Estimated by a model fitted to DFT

crystal, system, method, result
ordered zincblende Si₀.₅Ge₀.₅, "interstitial Fe diffusion, q = +2", estimated hybrid DFT (HSE06), migration barrier 0.81 eV
m-O₂Zr, Cr–Sr complex (Crᵢ–Sr_Zr), ML-estimated hybrid DFT (HSE06), complex binding energy (> 0 is attractive) for neutral pair from neutral constituents 5.34 eV